Estimates for ideal, clean interfaces

Q: What does ML-estimated r2SCAN+rVV10 give for cubic Co (110) on top of cubic Cu2O (111) (remark: this method failed a lab check: work of separation)?
A: The work of separation is 2.46 J/m².